Neural-network predictions for known or invented materials (not calculations):

When Y2ZnOsC (P4/mmm) is calculated with ML-r²SCAN, the cohesive energy is 5.5 eV/atom.